Surrogate-model predictions for possibly hypothetical materials:

When melt-quenched amorphous Bi32Te20Se34S14 (at.%) is calculated with ML-r2SCAN+rVV10 (remark: a learned potential made the glass), the ΔEf is -0.20 eV per atom.
When melt-quenched amorphous In2O3–ZnO–GeO2 (25.8 mol% In2O3, 44 mol% ZnO, 30.2 mol% GeO2) is calculated with ML-r2SCAN+rVV10 (remark: a learned potential made the glass), the ΔEf is -1.71 eV per atom.